Output of a DFT surrogate for real and hypothetical materials

[ML-r2SCAN+rVV10] Sr4Zn2As3P (Ibam), at 300 K: constant-volume heat capacity = 1.52 MJ/(m³ K)
[ML-r2SCAN] DyInMgNi₃O₇ (Pmn2₁, No. 31), T = 300 K: constant-volume heat capacity = 3.08 MJ/(m³ K)
[ML-r2SCAN+rVV10] BiInTe (C2/m, No. 12), T = 300 K: constant-volume heat capacity = 1.12 MJ/(m³ K)
[ML-r2SCAN+U] MgPdO3 (R-3), at 300 K: constant-volume heat capacity = 2.89 MJ/(m³ K)
[ML-r2SCAN] Ag₄B₃Be₄O₃₂Sm₉Sr₈ (C2/c, No. 15), T = 300 K: constant-volume heat capacity = 2.40 MJ/(m³ K)
[ML-r2SCAN+rVV10] AsBaCuS₃ (P2₁/m, No. 11), T = 300 K: constant-volume heat capacity = 1.74 MJ/(m³ K)
[ML-r2SCAN] C₂NiO₆Sr (P6₃/mmc, No. 194), T = 300 K: constant-volume heat capacity = 2.25 MJ/(m³ K)
[ML-r2SCAN] MgO₄Sr₃ (Cm, No. 8), T = 300 K: constant-volume heat capacity = 2.13 MJ/(m³ K)
[ML-r2SCAN+U] BiO₆SbTi (P4₂nm, No. 102), T = 300 K: constant-volume heat capacity = 2.55 MJ/(m³ K)
[ML-r2SCAN] ScTa3(PO4)6 (R3), at 300 K: constant-volume heat capacity = 1.88 MJ/(m³ K)
[ML-r2SCAN] cadmium thiogallate (I-4, No. 82), T = 300 K: constant-volume heat capacity = 1.62 MJ/(m³ K)
[ML-r2SCAN] Al₂O₁₄P₄Sr (P-1, No. 2), T = 300 K: constant-volume heat capacity = 2.20 MJ/(m³ K)